Estimated by a model fitted to DFT

Q: What does ML-predicted r2SCAN+rVV10 give for Pt<sub>2</sub>Ge(11-21) with a hexagonal Co(10-10) overlayer?
A: The W<sub>sep</sub> is 3.2 J/m².

Task: estimate the ML-predicted r2SCAN+rVV10 result for LaCd(100) with an IrO<sub>2</sub>(110) overlayer.
Answer: W<sub>sep</sub> 4.9 J/m²

Task: estimate the ML-predicted r2SCAN+rVV10 result for LiZnN(110) with a SnO<sub>2</sub>(110) overlayer.
Answer: W<sub>sep</sub> 1.4 J/m²

Q: What does ML-predicted r2SCAN+rVV10 give for hexagonal Co(10-10) with an YCu<sub>5</sub>(10-10) overlayer?
A: The W<sub>sep</sub> is 3.6 J/m².

Q: What does ML-predicted r2SCAN+rVV10 give for Sc<sub>4</sub>C<sub>3</sub>(100) with a HfSiS(001) overlayer (remark: this method failed a lab check: work of separation)?
A: The W<sub>sep</sub> is 1.4 J/m².

Task: estimate the ML-predicted r2SCAN+rVV10 result for FeCo(110) with a WTe<sub>2</sub>(001) overlayer.
Answer: W<sub>sep</sub> 1.4 J/m²

Q: What does ML-predicted r2SCAN+rVV10 give for Ta-terminated Ta<sub>2</sub>AlC(0001) covered by Co(0001) (remark: this method has passed no lab check, and failed one on pairs that react)?
A: The W<sub>sep</sub> is 5.2 J/m².

Q: What does ML-predicted r2SCAN+rVV10 give for BiOF(001) with a TiAl(001) overlayer (remark: this method failed a lab check: work of separation)?
A: The W<sub>sep</sub> is 2.5 J/m².

Task: estimate the ML-predicted r2SCAN+rVV10 result for TiRu(100) with a ZrPtGe(100) overlayer.
Answer: W<sub>sep</sub> 4.5 J/m²

Task: estimate the ML-predicted r2SCAN+rVV10 result for Ba<sub>3</sub>V<sub>2</sub>O<sub>8</sub>(0001) with a Ta<sub>2</sub>Si(112) overlayer (remark: this method failed a lab check: work of separation).
Answer: W<sub>sep</sub> 1.1 J/m²

Q: What does ML-predicted r2SCAN+rVV10 give for ZrPtGe(001) with a Cr(110) overlayer?
A: The W<sub>sep</sub> is 4 J/m².

Task: estimate the ML-predicted r2SCAN+rVV10 result for AlP(110) with a WB(001) overlayer (remark: this method failed a lab check: work of separation).
Answer: W<sub>sep</sub> 1.8 J/m²

Task: estimate the ML-predicted r2SCAN+rVV10 result for Bi<sub>12</sub>GeO<sub>20</sub>(100) with a LaBO<sub>3</sub>(101) overlayer.
Answer: W<sub>sep</sub> 0.8 J/m²

Task: estimate the ML-predicted r2SCAN+rVV10 result for Nb<sub>2</sub>GaC(0001) with a Tb(0001) overlayer.
Answer: W<sub>sep</sub> 3.4 J/m²

Q: What does ML-predicted r2SCAN+rVV10 give for Zn(0001) on MgGa2O4(001) (spinel structure) (remark: this method failed a lab check: a work of adhesion's change between two substrates)?
A: The W<sub>sep</sub> is 0.6 J/m².

Q: What does ML-predicted r2SCAN+rVV10 give for TiS<sub>3</sub>(10-1) with a RbGeI<sub>3</sub>(110) overlayer?
A: The W<sub>sep</sub> is 0.2 J/m².